{"formula": "Mg0.25Zn0.75O/Al0.9375Ga0.0625N heterostructure, strained to AlN (0001)", "xc": "ML-HSE06 + SOC", "remark": "this method failed a lab check", "hole barrier from Mg0.25Zn0.75O into Al0.9375Ga0.0625N [eV]": 0.68}
{"formula": "In0.25Al0.75N/In0.0625Ga0.9375N heterostructure, strained to GaN (0001)", "xc": "ML-HSE06 + SOC", "remark": "this method failed a lab check", "hole barrier from In0.25Al0.75N into In0.0625Ga0.9375N [eV]": -0.23}
{"formula": "In0.5625Ga0.4375As/In0.3125Al0.4375Ga0.25As heterostructure, strained to AlAs0.875Sb0.125 (001)", "xc": "ML-HSE06 + SOC", "remark": "this method failed a lab check", "hole barrier from In0.5625Ga0.4375As into In0.3125Al0.4375Ga0.25As [eV]": 0.32}
{"formula": "GaAs0.5625P0.4375/InP on GaP(001)", "xc": "ML-HSE06 + SOC", "remark": "this method failed a lab check", "hole barrier from GaAs0.5625P0.4375 into InP [eV]": 0.02}
{"formula": "In0.25Ga0.75As/GaAs0.75P0.25 heterostructure, strained to GaAs (110)", "xc": "ML-HSE06 + SOC", "remark": "this method failed a lab check", "hole barrier from In0.25Ga0.75As into GaAs0.75P0.25 [eV]": 0.22}
{"formula": "Si0.625Ge0.34375Sn0.03125/ZnSe on Ge(110)", "xc": "ML-HSE06 + SOC", "remark": "this method failed a lab check", "hole barrier from Si0.625Ge0.34375Sn0.03125 into ZnSe [eV]": 1.19}
{"formula": "Hg0.5Cd0.5Te/Zn0.3125Cd0.1875Mg0.5Te heterostructure, strained to CdTe (001)", "xc": "ML-HSE06 + SOC", "remark": "this method failed a lab check", "hole barrier from Hg0.5Cd0.5Te into Zn0.3125Cd0.1875Mg0.5Te [eV]": 0.50}
{"formula": "In0.5Ga0.5As0.9375P0.0625/Cd0.4375Mg0.5625S0.375Se0.625 on InP(001)", "xc": "ML-HSE06 + SOC", "remark": "this method failed a lab check", "hole barrier from In0.5Ga0.5As0.9375P0.0625 into Cd0.4375Mg0.5625S0.375Se0.625 [eV]": 1.46}
{"formula": "In0.4375Ga0.5625As0.25P0.75/In0.375Ga0.625As0.3125Sb0.6875 heterostructure, strained to AlAs0.4375Sb0.5625 (001)", "xc": "ML-HSE06 + SOC", "remark": "this method failed a lab check", "hole barrier from In0.4375Ga0.5625As0.25P0.75 into In0.375Ga0.625As0.3125Sb0.6875 [eV]": -0.74}
{"formula": "GaAs/GaAs0.5625P0.4375 heterostructure, strained to InP (110)", "xc": "ML-HSE06 + SOC", "remark": "this method failed a lab check", "hole barrier from GaAs into GaAs0.5625P0.4375 [eV]": 0.09}
{"formula": "GaP0.25Sb0.75/AlAs0.25Sb0.75 heterostructure, strained to Al0.125Ga0.875Sb (001)", "xc": "ML-HSE06 + SOC", "remark": "this method failed a lab check", "hole barrier from GaP0.25Sb0.75 into AlAs0.25Sb0.75 [eV]": 0.48}
{"formula": "Cd0.6875Zn0.3125S/In0.5Al0.25Ga0.25As0.9375Sb0.0625 heterostructure, strained to CdS0.125Se0.875 (001)", "xc": "ML-HSE06 + SOC", "remark": "this method failed a lab check", "hole barrier from Cd0.6875Zn0.3125S into In0.5Al0.25Ga0.25As0.9375Sb0.0625 [eV]": -1.16}